CsBaTaS4 (Pnma), at 300 K | ML-r2SCAN+rVV10 | isotopically pure lattice thermal conductivity 0.47 W/(m K)
Sr2CuO3 (Immm), at 300 K | ML-DFT-r2SCAN | isotopically pure lattice thermal conductivity 9.1 W/(m K)
AsMg30AlO32 (P4/mmm), at 300 K | ML-DFT-r2SCAN | isotopically pure lattice thermal conductivity 19.2 W/(m K)
MgRu2Se5 (Cmc21) | ML-r2SCAN+rVV10 | mean lattice thermal conductivity with one isotope of each element at 300 K by the Boltzmann equation in r2SCAN 8.7 W/(m K)
Sn4SeS2O (C2/c), temperature: 300 | ML-r2SCAN+rVV10 | mean lattice thermal conductivity with one isotope of each element at 300 K by the Boltzmann equation in r2SCAN 1.18 W/(m K)
K3AgS2 (Ibam) | ML-r2SCAN+rVV10 | mean lattice thermal conductivity with one isotope of each element at 300 K by the Boltzmann equation in r2SCAN 1.22 W/(m K)
VCrF6 (P-1), at 300 K | ML-r2SCAN+U | isotopically pure lattice thermal conductivity 10.7 W/(m K)
CrN2 (P63/mmc) | ML-DFT-r2SCAN | mean lattice thermal conductivity with one isotope of each element at 300 K by the Boltzmann equation in r2SCAN 196 W/(m K)
Na2Co5O10 (P1), at 300 K | ML-r2SCAN+U | isotopically pure lattice thermal conductivity 15.6 W/(m K)
Mn2ZrSnO6 (R3), at 300 K | ML-r2SCAN+U | isotopically pure lattice thermal conductivity 6.8 W/(m K)
RbAgHfS3 (P2/m) | ML-r2SCAN+rVV10 | mean lattice thermal conductivity with one isotope of each element at 300 K by the Boltzmann equation in r2SCAN 1.35 W/(m K)
NPO5 (P212121) | ML-DFT-r2SCAN | mean lattice thermal conductivity with one isotope of each element at 300 K by the Boltzmann equation in r2SCAN 3.6 W/(m K)
AgLuMoSe4 (I-4) | ML-r2SCAN+rVV10 | mean lattice thermal conductivity with one isotope of each element at 300 K by the Boltzmann equation in r2SCAN 0.87 W/(m K)
Cs2ZnZrTe4 (Pca21), temperature: 300 | ML-r2SCAN+rVV10 | mean lattice thermal conductivity with one isotope of each element at 300 K by the Boltzmann equation in r2SCAN 0.33 W/(m K)
strontium tellurite (SrTeO3) (Pna21), at 300 K | ML-r2SCAN+rVV10 | isotopically pure lattice thermal conductivity 1.31 W/(m K)
YSbS4 (P-1), at 300 K | ML-r2SCAN+rVV10 | isotopically pure lattice thermal conductivity 2.13 W/(m K)
potassium stannate (K2SnO3) (C2/c), temperature: 300 | ML-DFT-r2SCAN | mean lattice thermal conductivity with one isotope of each element at 300 K by the Boltzmann equation in r2SCAN 1.86 W/(m K)
Na3Cr3TiO8 (R-3m), at 300 K | ML-DFT-r2SCAN | isotopically pure lattice thermal conductivity 11.0 W/(m K)
Ba3Ca4Bi6Se16 (C2/c), at 300 K | ML-r2SCAN+rVV10 | isotopically pure lattice thermal conductivity 0.91 W/(m K)
aragonite-type neodymium orthoborate, at 300 K | ML-DFT-r2SCAN | isotopically pure lattice thermal conductivity 4.5 W/(m K)
RuP2Se4 (P-1) | ML-r2SCAN+rVV10 | mean lattice thermal conductivity with one isotope of each element at 300 K by the Boltzmann equation in r2SCAN 8.2 W/(m K)
CuGaSi2As4 (P1) | ML-r2SCAN+rVV10 | mean lattice thermal conductivity with one isotope of each element at 300 K by the Boltzmann equation in r2SCAN 23.8 W/(m K)
KAlBi (P21/c), temperature: 300 | ML-DFT-r2SCAN | mean lattice thermal conductivity with one isotope of each element at 300 K by the Boltzmann equation in r2SCAN 0.91 W/(m K)
CuTaF6 (P4/mmm), at 300 K | ML-DFT-r2SCAN | isotopically pure lattice thermal conductivity 1.08 W/(m K)